Estimates for ideal, clean interfaces

When GaTe (20-1) deposited on RaF<sub>2</sub> (111) is calculated with ML-predicted r²SCAN+rVV10, the work of separation is 0.5 J m⁻².
When P63/mmc Ti(0001) on Pm-3m FeNi3(100) is calculated with ML-predicted r²SCAN+rVV10, the work of separation is 6.1 J m⁻².
When Al (111) deposited on GaPO<sub>4</sub> (10-12) is calculated with ML-predicted r²SCAN+rVV10 (remark: this method failed a lab check: work of separation), the work of separation is 1.7 J m⁻².
We ran ML-predicted r²SCAN+rVV10 on LaGa<sub>2</sub> (0001) deposited on Tm (0001) and found that its work of separation is 3 J m⁻².
When PtSn (10-10) deposited on K<sub>2</sub>SnCl<sub>6</sub> (110) is calculated with ML-predicted r²SCAN+rVV10 (remark: this method failed a lab check: work of separation), the work of separation is 0.4 J m⁻².
When InPO<sub>4</sub> (011) deposited on SmSF (001) is calculated with ML-predicted r²SCAN+rVV10, the work of separation is 0.8 J m⁻².
We ran ML-predicted r²SCAN+rVV10 on Sr<sub>2</sub>NBr (0001) deposited on TlBiTe<sub>2</sub> (0001) and found that its work of separation is 0.2 J m⁻².
When AlTi<sub>4</sub>N<sub>3</sub> (0001) deposited on BiO<sub>2</sub> (100) is calculated with ML-predicted r²SCAN+rVV10 (remark: this method failed a lab check: work of separation), the work of separation is 6.1 J m⁻².